These calculated values have been blurred a little, so none is exact

approximate HSE06 predicts that the O–vacancy complex (O_{P}–V_{P}) in cubic GaP (remark: the host may rearrange around O_P–v_P(+2); the host may rearrange around O_P–v_P(0); O_P–v_P can rearrange into a lower defect) has a trap level E_t − E_v (2+/0) of 0.92 eV.
approximate HSE06 gives the As–Ga complex (As_{Si}–Ga_{Si}) in low quartz (SiO2) a trap level E_t − E_v (0/2-) of 5.09 eV.
approximate HSE06 gives the Mg–Zr complex (Mg_{Al}–Zr_{Al}) in α-Al2O3 a trap level E_t − E_v (+/0) of 0.17 eV.
approximate HSE06 gives the Sc–vacancy complex (Sc_{Si}–V_{C}) in 4H-SiC [P6_3mc] a trap level E_t − E_v (+/0) of 1.55 eV.
approximate HSE06 gives Ca on Ga's site next to N on O's site in β-Ga2O3 [C2/m] a trap level E_t − E_v (-/2-) of 3.54 eV.
approximate HSE06 gives the Ti–vacancy complex (Ti_{Hf}–V_{Hf}) in orthorhombic Hf1 O2 [Pca2_1] (remark: the host may rearrange around Ti_Hf–v_Hf(0); the host may rearrange around Ti_Hf–v_Hf(-1); Ti_Hf–v_Hf can rearrange into a lower defect) an acceptor ionization energy (0/-) of 1.74 eV.
approximate HSE06 gives the Mn–vacancy complex (Mn_{Ga}–V_{Ga}) in wurtzite GaN [P6_3mc] a trap level E_t − E_v (2-/3-) of 2.46 eV.
approximate HSE06 gives the Cu–S complex (Cu_{Ga}–S_{As}) in zinc-blende GaAs an acceptor ionization energy (0/-) of -0.16 eV.
approximate HSE06 predicts that Hf on Ge's site next to a vacancy of Ge in α-quartz GeO2 [P3121] (remark: the host may rearrange around Hf_Ge–v_Ge(+1)) has a trap level E_t − E_v (+/0) of -0.18 eV.
approximate HSE06 gives the C–O complex (C_{N}–O_{N}) in beta-Si3N4 [P6_3/m] (remark: C_N–O_N(-1) has rearranged away from the named sites; the host may rearrange around C_N–O_N(-1)) an acceptor ionization energy (0/-) of 5.24 eV.
approximate HSE06 gives the Be–Be complex (Be_{Al}–Be_{Al}) in w-AlN (remark: the host may rearrange around Be_Al–Be_Al(+1)) a trap level E_t − E_v (+/-) of 0.99 eV.
approximate HSE06 gives the Si–Ti complex (Si_{Zr}–Ti_{Zr}) in monoclinic ZrO2 (remark: some electrons of Si_Zr–Ti_Zr(-2) may be the host's own; some electrons of Si_Zr–Ti_Zr(-3) may be the host's own) a trap level E_t − E_v (2-/3-) of 4.74 eV.
approximate HSE06 gives the Sn–H complex (Sn_{C}–H_{i}) in cubic C [Fd-3m] a trap level E_t − E_v (+/0) of 2.68 eV.
approximate HSE06 predicts that the Mg–Mg complex (Mg_{In}–Mg_{In}) in bixbyite In2O3 [Ia-3] has a trap level E_t − E_v (0/2-) of 1.11 eV.
approximate HSE06 gives a sulfur–tungsten divacancy (V_{S}–V_{W}) in 2H-WS2 (remark: a lower state of v_S–v_W(-1) may be missing) a trap level E_t − E_v (-/2-) of 0.22 eV.
approximate HSE06 gives the Hf–vacancy complex (Hf_{In}–V_{Ga}) in monoclinic Ga1 In1 O4 Zn1 [P2/m] (an ordered alloy) (remark: Hf_In–v_Ga(+3) can rearrange into a lower defect; the host may rearrange around Hf_In–v_Ga(+3); Hf_In–v_Ga(+2) can rearrange into a lower defect; the host may rearrange around Hf_In–v_Ga(+2); Hf_In–v_Ga can rearrange into a lower defect) a trap level E_t − E_v (3+/2+) of 0.38 eV.
approximate HSE06 predicts that the Li–vacancy complex (Li_{Be}–V_{Be}) in wurtzite BeO [P6_3mc] (remark: Li_Be–v_Be can rearrange into a lower defect) has a trap level E_t − E_v (-/2-) of 2.69 eV.
approximate HSE06 predicts that interstitial H (H_{i}) in rhombohedral LaAlO3 has a trap level E_t − E_v (+/-) of 4.26 eV.
approximate HSE06 predicts that Li on Zn's site next to Na on Zn's site in wurtzite ZnO [P63mc] (remark: a level of Li_Zn–Na_Zn(0) may be missing; at or just beyond a band edge in HSE06) has an acceptor ionization energy (0/-) of 0.54 eV.